ML-r²SCAN+rVV10 predicts that a cubic TaN(100)/tetragonal AcOCl(001) stack (remark: this method failed a lab check) has an interface separation energy of 0.58 J m⁻².
ML-r²SCAN+rVV10 gives a hexagonal Li3As(10-10)/hexagonal HfB2(10-11) stack (remark: this method failed a lab check) an interface separation energy of 1.40 J m⁻².
ML-r²SCAN+rVV10 predicts that a tetragonal Ta3B2(110)/cubic ZrMo2(111) stack (remark: this method failed a lab check) has an interface separation energy of 6.01 J m⁻².
ML-r²SCAN+rVV10 predicts that Pm-3m LaB6(111) on P3121 Te(10-10) (remark: this method failed a lab check) has an interface separation energy of 0.66 J m⁻².
ML-r²SCAN+rVV10 gives a pyrochlore Gd2Ti2O7(110)/hexagonal MoTe2(0001) stack (remark: this method failed a lab check) an interface separation energy of 0.36 J m⁻².
ML-r²SCAN+rVV10 gives a tetragonal GeO2(100)/rhombohedral Bi2Se3(0001) stack (remark: this method failed a lab check) an interface separation energy of 0.24 J m⁻².
ML-r²SCAN+rVV10 gives a cubic TbHg(110)/monoclinic As2Te3(100) stack (remark: this method failed a lab check) an interface separation energy of 1.71 J m⁻².
ML-r²SCAN+rVV10 gives Im-3m Li(110) on P42/mnm GeO2(101) (remark: this method failed a lab check) an interface separation energy of 3.23 J m⁻².
ML-r²SCAN+rVV10 gives a rhombohedral HgIn(10-14)/cubic CaO(100) stack, lattice match 2 (remark: this method failed a lab check) an interface separation energy of 0.67 J m⁻².
ML-r²SCAN+rVV10 gives a CaCu5-type YCo5(0001)/trigonal Pd3P2S8(0001) stack (remark: this method failed a lab check) an interface separation energy of 2.04 J m⁻².
ML-r²SCAN+rVV10 gives a cubic MgAg(110)/orthorhombic MoO3(100) stack (remark: this method failed a lab check) an interface separation energy of 1.87 J m⁻².
ML-r²SCAN+rVV10 gives Fm-3m Ag(100) on Pbcn W2C(101), fit 2 (remark: this method failed a lab check) an interface separation energy of 2.86 J m⁻².
ML-r²SCAN+rVV10 gives a hexagonal InN(0001)A/tetragonal Bi2O2Te(103) stack (remark: this method failed a lab check) an interface separation energy of 1.71 J m⁻².
ML-r²SCAN+rVV10 gives a cubic MgS(100)/cubic CrN(100) stack (remark: this method failed a lab check) an interface separation energy of 1.14 J m⁻².
ML-r²SCAN+rVV10 predicts that a rock-salt HoAs(100)/orthorhombic GeAsSe(001) stack (remark: this method failed a lab check) has an interface separation energy of 0.45 J m⁻².
ML-r²SCAN+rVV10 gives a fcc Ag(111)/CrB-type TaB(111) stack, lattice match 3 (remark: this method failed a lab check) an interface separation energy of 2.63 J m⁻².
ML-r²SCAN+rVV10 predicts that a zinc-blende ZnTe(110)/trigonal Pd3P2S8(0001) stack (remark: this method failed a lab check) has an interface separation energy of 0.12 J m⁻².
ML-r²SCAN+rVV10 gives a hexagonal LaZn5(10-10)/tetragonal BaTiO3(110) stack (remark: this method failed a lab check) an interface separation energy of 1.79 J m⁻².
ML-r²SCAN+rVV10 gives a rhombohedral AgScO2(0001)/orthorhombic Ba3P4(110) stack (remark: this method failed a lab check) an interface separation energy of 1.90 J m⁻².
ML-r²SCAN+rVV10 predicts that an ε-ZnO2H2(001)/orthorhombic ZnSiN2(100) stack (remark: this method failed a lab check) has an interface separation energy of 2.55 J m⁻².
ML-r²SCAN+rVV10 gives a tetragonal ZrH2(101)/cubic GaN(110) stack (remark: this method failed a lab check) an interface separation energy of 1.99 J m⁻².
ML-r²SCAN+rVV10 gives Pm-3m LaB6(111) on Pm-3m PrB6(111) (remark: this method failed a lab check) an interface separation energy of 1.61 J m⁻².
ML-r²SCAN+rVV10 predicts that a cubic Fe(110)/cubic ZrN(100) stack (remark: this method failed a lab check) has an interface separation energy of 2.75 J m⁻².
ML-r²SCAN+rVV10 gives R-3m LaCuO2(11-20) on F-43m AlSb(100), fit 2 (remark: this method failed a lab check) an interface separation energy of 1.38 J m⁻².